CuZn (110) contact to monolayer PtSe₂ / ML-r2SCAN+rVV10 with HSE06 band edges (remark: this method failed a lab check) / barrier height ΦBn: 0.89 eV